Surrogate-model predictions

Within ML-predicted HSE06, Al on Si's site next to interstitial Cu in 4H-SiC in P63mc is found to have a pair binding energy (neutral defects, > 0 is attractive) of 3.41 eV.
Within ML-r²SCAN, W_i migration in indium oxide in Ia-3, No. 206 (bixbyite, 4+ charge state) is found to have a migration barrier of 1.74 eV.
A vacancy of Zn next to a vacancy of Zn in ZnTe in F-43m was studied in ML-estimated HSE06 (remark: shallow levels aren't counted), where its (0/2-) transition level above the valence band equals 0.59 eV.
The (As_Si–O_Si) defect complex in diamond cubic silicon in Fd-3m, No. 227 was studied in ML-estimated HSE06, where its pair binding energy (As_Si⁺ + O_Si⁰ → (As_Si-O_Si)⁺, > 0 is attractive) equals 1.24 eV.
Within estimated HSE06, the (Ta_Ga–Ta_Ga) defect complex in wurtzite gallium nitride (remark: shallow levels aren't counted) is found to have a (3+/2+) triple donor level above the valence band of 1.57 eV.
Within ML-predicted HSE06, the (Sr_Y–V_O) defect complex in cubic yttrium oxide (remark: shallow levels aren't counted) is found to have a (0/-) acceptor level above the valence band of 4.62 eV.
Within ML-HSE06, the (B_La–Sr_La) defect complex in A-type lanthanum oxide (remark: shallow levels aren't counted) is found to have a (+/0) donor level below the conduction band of 4.45 eV.
Within ML-predicted r²SCAN, diffusion of the Ni_N-V_N complex in titanium nitride in Fm-3m, No. 225 (rock-salt) is found to have a migration barrier of 3.37 eV.
C on Ga's site next to Si on In's site in CuAu-I ordered InGaAs2 in P-4m2 (an ordered alloy) was studied in ML-predicted HSE06, where its pair binding energy (Fermi energy at mid-gap, > 0 is attractive) equals -0.28 eV.
The (La_Mo–Sc_Mo) defect complex in 2H-molybdenum disulfide in P63/mmc, No. 194 was studied in surrogate HSE06, where its pair binding energy (La_Mo⁺ + Sc_Mo⁻ → (La_Mo-Sc_Mo)⁰, > 0 is attractive) equals 1.02 eV.
Within ML-r²SCAN, Ta migration by the interstitial mechanism in ZnSe in F-43m (zinc-blende, charge +2) is found to have a migration barrier of 1.31 eV.
The (Be_Hf–Te_O) defect complex in ordered Hf0.5Zr0.5O2 in Pc, No. 7 (ordered alloy phase) was studied in ML-predicted HSE06, where its pair binding energy (Be_Hf⁰ + Te_O⁶⁺ → (Be_Hf-Te_O)⁶⁺, > 0 is attractive) equals 5 eV.